At the ML-r2SCAN level, Hf$_{8}$Sc$_{16}$B$_{6}$N$_{9}$ [Cmme, no. 67] shows an elastic constant (C66) of 107.9 GPa.
According to ML-r2SCAN, intermetallic Pt$_{8}$GaAl$_{2}$ [Immm, no. 71] has an absorption of a small sphere in water (400 to 700 nm) of 14.2 μm²/μm³.
At the ML-HSE06 with spin–orbit coupling level, the interface of MgS$_{0.75}$Se$_{0.125}$Te$_{0.125}$ with GaAs on GaAs(110) shows a predicted first layer's gap of 3.31 eV.
According to ML-r2SCAN+rVV10 and r2SCAN, calcium indium telluride (CaIn$_{2}$Te$_{4}$) [I-4, no. 82] has a largest shear d of 49 pC/N.